Q: What does ML-r2SCAN+rVV10 give for the (10-11) surface of YPaTe4 in R-3m?
A: The ionisation energy is 5.39 eV.

Q: What does ML-r2SCAN+rVV10 give for the rhombohedral NaLaS₂ (101̄4) surface in R3̄m?
A: The ionisation energy is 5.18 eV.

Q: What does ML-DFT (r2SCAN) give for the (0001) surface of Al6MoS12 in R-3?
A: The ionisation energy is 6.36 eV.

Q: What does ML-DFT (r2SCAN) give for the tetragonal Ra₄OF₆ (201) surface in P4₂/nmc?
A: The ionisation energy is 4.09 eV.

Q: What does ML-r2SCAN+rVV10 give for the monoclinic SnGeSe₃ (221̄) surface in C2/m?
A: The ionisation energy is 5.34 eV.

Task: estimate the ML-DFT (r2SCAN) result for the (011) surface of RbSbTeO6 in Imma.
Answer: ionisation energy 4.64 eV

Q: What does ML-DFT (r2SCAN) give for the rhombohedral Li₈ThSe₆ (101̄1) surface in R3̄?
A: The ionisation energy is 5.01 eV.

Task: estimate the ML-DFT (r2SCAN) result for the triclinic NbTeS₄ (001) surface in P1̄.
Answer: ionisation energy 5.16 eV